1. Mg2CuTlI6 (P2/c): ML-r2SCAN+rVV10 volume 34.9 Å³/atom